Estimated by a model fitted to DFT

Calculations on the Tl(0001)/MgTiO₃(101̄4) interface with surrogate r2SCAN+rVV10 (remark: this method failed a lab check: a work of adhesion's change between two substrates) yield a work of separation of 0.5 J/m². Calculations on HfSi(001)/Nb₄O₅(201) with surrogate r2SCAN+rVV10 yield a work of separation of 2.1 J/m². With surrogate r2SCAN+rVV10, we obtain for Ge₄As₂Te₇(0001)/CaAgP(101̄0) a work of separation of 0.9 J/m². Calculations on the Mo(110)/YOF(0001) interface with surrogate r2SCAN+rVV10 (remark: this method failed a lab check: a work of adhesion's change between two substrates) yield a work of separation of 0.6 J/m². With surrogate r2SCAN+rVV10, we obtain for V₅Si₃(101)/Te₃SeO₈(001) (remark: this method failed a lab check: work of separation) a work of separation of 3.5 J/m². With surrogate r2SCAN+rVV10, we obtain for ZrRh₃(100)/SrNbO₃(010) a work of separation of 3.2 J/m². With surrogate r2SCAN+rVV10, we obtain for NbPd₃(112)/Pt(111) a work of separation of 4.9 J/m². With surrogate r2SCAN+rVV10, we obtain for Pt₂Si(100)/PbClF(001) (remark: this method failed a lab check: work of separation) a work of separation of 0.5 J/m². With surrogate r2SCAN+rVV10, we obtain for TaB(010)/CaCrO₄(110) (remark: this method failed a lab check: work of separation) a work of separation of 3 J/m². With surrogate r2SCAN+rVV10, we obtain for RuO₂(100)/Cu₂CdGeTe₄(103) (remark: this method failed a lab check: work of separation) a work of separation of 0.8 J/m². With surrogate r2SCAN+rVV10, we obtain for CoSi₂(111)/TmIn₃(100) a work of separation of 2.4 J/m². With surrogate r2SCAN+rVV10, we obtain for Pd(111)/Ag₂F(101̄0) a work of separation of 1.8 J/m². Calculations on Al(110)/ScRh₃(100) with surrogate r2SCAN+rVV10 yield a work of separation of 5.4 J/m². Calculations on Pr₂O₂Se(0001)/RbDyO₂(0001) with surrogate r2SCAN+rVV10 yield a work of separation of 0.2 J/m². With surrogate r2SCAN+rVV10, we obtain for I4/mcm Ta2Si(211) on Fm-3m TaC(100) a work of separation of 2.9 J/m². With surrogate r2SCAN+rVV10, we obtain for RbDyS₂(101̄4)/PbO(100) a work of separation of 0.4 J/m².